{"formula": "Ba6MgIn5", "sg": "Cmmm", "xc": "ML-r²SCAN", "colour parameter L*": 82.6}
{"formula": "TaWGa3", "sg": "Cmcm", "xc": "ML-r²SCAN", "colour parameter L*": 76.7}
{"formula": "Sm5PtGa2", "sg": "R3c", "xc": "ML-r²SCAN", "colour parameter L*": 78.7}
{"formula": "Y2Zr6Nb12Fe3Au", "sg": "P3m1", "xc": "ML-r²SCAN", "colour parameter L*": 81.4}
{"formula": "RuMg3", "sg": "P4/mmm", "xc": "ML-r²SCAN", "colour parameter L*": 73.9}
{"formula": "La6Sb3As2Te", "sg": "C2/m", "xc": "ML-r²SCAN+rVV10", "colour parameter L*": 64.5}
{"formula": "MgInBi3", "sg": "C2/m", "xc": "ML-r²SCAN+rVV10", "colour parameter L*": 87.1}
{"formula": "ScMnNiGa5", "sg": "I4mm", "xc": "ML-r²SCAN", "colour parameter L*": 80.3}
{"formula": "AgMn2O4", "sg": "I4_1/amd", "xc": "ML-r²SCAN+U", "colour parameter L*": 50.8}
{"formula": "LaCu2Ge2", "sg": "Imm2", "xc": "ML-r²SCAN", "colour parameter L*": 75.5}
{"formula": "LiLa2Al2Ge4Au", "sg": "I-4m2", "xc": "ML-r²SCAN", "colour parameter L*": 77.5}
{"formula": "LaScS", "sg": "P3m1", "xc": "ML-r²SCAN", "colour parameter L*": 75.9}
{"formula": "ZrTi5Zn6", "sg": "Immm", "xc": "ML-r²SCAN", "colour parameter L*": 78.6}
{"formula": "YbCoIn", "sg": "Pnma", "xc": "ML-r²SCAN", "colour parameter L*": 79.8}
{"formula": "AlGe3In2", "sg": "P-3m1", "xc": "ML-r²SCAN", "colour parameter L*": 79.6}
{"formula": "SrPdZn2In", "sg": "Imm2", "xc": "ML-r²SCAN", "colour parameter L*": 88.6}
{"formula": "Y2Hf2Si2Pt", "sg": "I4/mmm", "xc": "ML-r²SCAN", "colour parameter L*": 75.4}
{"formula": "Mo2AsSe3", "sg": "Pm", "xc": "ML-r²SCAN+rVV10", "colour parameter L*": 70.2}
{"formula": "NiAs-type RhTe", "xc": "ML-r²SCAN", "colour parameter L*": 78.7}
{"formula": "Zn3Ni8Mn", "sg": "R3m", "xc": "ML-r²SCAN", "colour parameter L*": 82.6}
{"formula": "Al15Cr2W", "sg": "P1", "xc": "ML-r²SCAN", "colour parameter L*": 82.3}
{"formula": "LaEu3Al4Zn3CuNi8", "sg": "Cmcm", "xc": "ML-r²SCAN", "colour parameter L*": 79.3}
{"formula": "Ta2Pt9Cu", "sg": "P4/mmm", "xc": "ML-r²SCAN", "colour parameter L*": 82.3}
{"formula": "Hf2Nb2C3", "sg": "C2/m", "xc": "ML-r²SCAN", "colour parameter L*": 73.8}
{"formula": "Sc4BBi2", "sg": "I4/mmm", "xc": "ML-r²SCAN", "colour parameter L*": 70.4}
{"formula": "YScPt4Ge2", "sg": "P-6m2", "xc": "ML-r²SCAN", "colour parameter L*": 70.0}
{"formula": "YNiMnAl", "sg": "F-43m", "xc": "ML-r²SCAN", "colour parameter L*": 75.1}
{"formula": "VIr3", "sg": "Pm-3m", "xc": "ML-r²SCAN", "colour parameter L*": 86.5}
{"formula": "NbHf2MoS8", "sg": "Pmm2", "xc": "ML-r²SCAN+rVV10", "colour parameter L*": 64.9}
{"formula": "Nd4SmN4", "sg": "C2/m", "xc": "ML-r²SCAN", "colour parameter L*": 53.5}
{"formula": "AuPtZn", "sg": "I4mm", "xc": "ML-r²SCAN", "colour parameter L*": 82.6}
{"formula": "Ca3PtAl3Zn2", "sg": "P-62m", "xc": "ML-r²SCAN", "colour parameter L*": 81.1}